{"compound": "Al₃Ga₂As₅", "space_group": "P4̄", "system": "(210) surface plane", "method": "ML-r2SCAN", "direction-averaged surface stress (tensile positive) [N/m]": 0.69}
{"compound": "La₆SbAs₅", "space_group": "C2/m", "system": "(101̄) surface plane", "method": "ML-r2SCAN+rVV10", "direction-averaged surface stress (tensile positive) [N/m]": 0.90}
{"compound": "FrCs4Na2Li2Ga2Bi5", "space_group": "P-1", "system": "(001) surface", "method": "ML-r2SCAN", "direction-averaged surface stress (tensile positive) [N/m]": 0.20}
{"compound": "antimony tetroxide", "space_group": "I4₁/a", "system": "(001) surface plane", "method": "ML-r2SCAN", "direction-averaged surface stress (tensile positive) [N/m]": 0.36}